Formula & Method & Result \\
\hline
cubic BAs (110)/hexagonal WS$_2$ (0001) heterostructure, lattice match 2 & ML-r²SCAN+rVV10 with HSE06 band edges & valence-band edge of BAs above that of WS$_2$ 0.00 eV \\
orthorhombic CsCuO (100)/orthorhombic PbZrO$_3$ (001) heterostructure & ML-r²SCAN+rVV10 with HSE06 band edges & valence-band edge of CsCuO above that of PbZrO$_3$ 1.28 eV \\
cubic BAs (110)/tetragonal Ba$_2$HfS$_4$ (001) heterostructure & ML-r²SCAN+rVV10 with HSE06 band edges & valence-band edge of BAs above that of Ba$_2$HfS$_4$ 1.37 eV \\
R-3m Sr2NBr(10-14) on Fm-3m LiBr(100) & ML-r²SCAN+rVV10 with HSE06 band edges & valence-band edge of Sr$_2$NBr above that of LiBr 2.20 eV \\
Fd-3m MgAl2O4(110) on R-3m AgInO2(01-12) & ML-r²SCAN+rVV10 with HSE06 band edges & valence-band edge of MgAl$_2$O$_4$ above that of AgInO$_2$ -1.53 eV \\
cubic LiCl (100)/orthorhombic CaBr$_2$ (100) heterostructure & ML-r²SCAN+rVV10 with HSE06 band edges & valence-band edge of LiCl above that of CaBr$_2$ -0.47 eV \\
cubic CdS (110)/orthorhombic Cd$_2$GeAs$_4$ (001) heterostructure & ML-r²SCAN+rVV10 with HSE06 band edges & valence-band edge of CdS above that of Cd$_2$GeAs$_4$ -1.42 eV \\
tetragonal Ba$_3$SiO$_5$ (112)/cubic BP (100) heterostructure & ML-r²SCAN+rVV10 with HSE06 band edges & valence-band edge of Ba$_3$SiO$_5$ above that of BP -0.29 eV \\